Predictions of a model fitted to DFT for known or invented materials:

ML-r2SCAN+rVV10 run on AuAlZnF6 [Cm] finished: F_vib(298 K) = 16 meV per atom
ML-r2SCAN run on ZrAl4C4 [P-3m1] finished: F_vib(298 K) = 67 meV per atom